# Values estimated by a neural network for real and hypothetical materials (not first-principles results)

At the ML-DFT-r2SCAN level, Pd2PtZn2 (space group Cmmm) shows a shear modulus of 60 GPa.

According to ML-DFT-r2SCAN, SeTi6 (space group Pmmm) has a shear modulus of 54 GPa.

According to ML-DFT-r2SCAN, CaCu5-type Cu5Gd has a shear modulus of 45.4 GPa.

At the ML-DFT-r2SCAN level, Fe5Ge7Mo8Ta (space group Amm2) shows a shear modulus of 94 GPa.